Properties predicted by machine learning for materials that may not exist:

- largely disordered CaCr on amorphous HfSiO4: ML-DFT-r2SCAN (remark: a learned potential made the glass; this method failed a lab check) effective gate work function φm,eff 3.64 eV
- Ru3Mo on amorphous ZrO2: ML-DFT-r2SCAN (remark: a learned potential made the glass; this method failed a lab check) effective gate work function φm,eff 4.36 eV